Surrogate-model predictions

NbRu (111) on top of InP (110); ML-estimated r2SCAN+rVV10 (remark: this method failed a lab check: work of separation); W_sep: 2.85 J m⁻²